Machine-learning estimates, not calculations

We ran ML-r²SCAN+rVV10 on V$_{3}$B$_{2}$(201) (P4/mbm) grown on SrCN$_{2}$(01-12) (R-3m) (remark: this method failed a lab check: work of separation) and found that its work of separation is 1.26 J/m².

We ran ML-r²SCAN+rVV10 on VIr$_{3}$(111) (Pm-3m) grown on Ir(100) (Fm-3m) and found that its work of separation is 5.74 J/m².

When PrPt$_{2}$(111) (Fd-3m) grown on LaRh$_{2}$(111) (Fd-3m) is calculated with ML-r²SCAN+rVV10, the work of separation is 3.73 J/m².

We ran ML-r²SCAN+rVV10 on Ru(10-10) (P6$_{3}$/mmc) grown on FeSe$_{2}$(101) (Pnnm) (remark: this method failed a lab check: work of separation) and found that its work of separation is 2.67 J/m².

When Ti$_{3}$Se$_{4}$(10-10) (P6$_{3}$/m) grown on YZn(110) (Pm-3m) is calculated with ML-r²SCAN+rVV10, the work of separation is 1.93 J/m².

When Pd$_{3}$P$_{2}$S$_{8}$(0001) (P-3m1) grown on Ge$_{2}$As$_{2}$Te$_{5}$(0001) (P-3m1) is calculated with ML-r²SCAN+rVV10, the work of separation is 0.15 J/m².

We ran ML-r²SCAN+rVV10 on LiPd(0001) (P-6m2) grown on Mo$_{3}$Ge(100) (Pm-3n) and found that its work of separation is 3.2 J/m².

When BaNb$_{4}$O$_{6}$(100) (P4/mmm) grown on YSF(10-10) (P6$_{3}$/mmc) is calculated with ML-r²SCAN+rVV10 (remark: this method failed a lab check: work of separation), the work of separation is 1.01 J/m².

When ZnF$_{2}$(110) with a Cu(001) overlayer is calculated with ML-r²SCAN+rVV10 (remark: this method failed a lab check: a work of adhesion's change between two substrates), the work of separation is 0.74 J/m².

We ran ML-r²SCAN+rVV10 on KErS$_{2}$(10-14) (R-3m) grown on ZnSnAs$_{2}$(110) (I-42d) and found that its work of separation is 0.53 J/m².

When Ru(0001) on MoC(10−10) (tungsten carbide structure) is calculated with ML-r²SCAN+rVV10 (remark: this method has passed no lab check, and failed one on pairs that react), the work of separation is 5.41 J/m².

We ran ML-r²SCAN+rVV10 on SrPd$_{5}$(10-10) (P6/mmm) grown on CuCl(100) (F-43m) (remark: this method failed a lab check: work of separation) and found that its work of separation is 1.38 J/m².